Estimates from a network trained on simulations for real and hypothetical materials (not calculations):

ML-r2SCAN+U run on AgCo2SiO4 in No. 8, at 300 K finished: κ_lat without phonon-isotope scattering = 4 W/m·K
ML-r2SCAN with hybrid band edges run on amorphous Si3In4 on a GaN substrate (remark: a learned potential made the glass; this method failed a lab check) finished: electron barrier height = 0.1 eV
ML-HSE06 run on Na2SrV4O12 in No. 125 finished: electronic dielectric constant = 3.1
ML-r2SCAN+rVV10 run on Cs3U2Te13Pb4Au7 in No. 7 finished: effective mass of a hole (m*_h) = 1.3 m0
ML-HSE06 run on TiAs2O7 in No. 15, substitutional Zn impurity at the Ti site (ZnTi) (remark: further charges may be stable) finished: charge-state transition level (1+/0) referenced to the VBM = 0.8 eV
ML-r2SCAN run on Ba6NiAg2 in No. 38, Ag–Ni antisite pair, charge: 0 finished: site-exchange energy for two neighboring atoms = -0.1 eV
ML-r2SCAN with HSE06 band edges run on Dy2O3 in C2/m, C on O's site (remark: further charges may be stable; 4f levels left out) finished: charge-state transition level (0/1-) referenced to the VBM = 2.8 eV
ML-r2SCAN+rVV10 with HSE06 band edges run on CdIn4P4Se in No. 160, substitutional S impurity at the P site (SP), in the growth that favours it most (remark: further charges may be stable) finished: defect formation enthalpy with the Fermi energy at midgap = -0.2 eV
ML-r2SCAN, quasi-harmonic to first order run on Cr2SiMo in P63/mmc finished: mean linear thermal expansion coefficient at 300 K from r2SCAN = 8 ppm/°C
ML-r2SCAN+rVV10 run on Sr3In2 in No. 15 finished: formation energy = -0.5 eV atom⁻¹
ML-r2SCAN run on ZrNi2Ir in No. 123 finished: bulk modulus K = 216 GPa
ML-r2SCAN+rVV10 run on Ba3SnF2 (0 1 0) surface in No. 70, from the bulk band edges finished: ionisation energy = 2.1 eV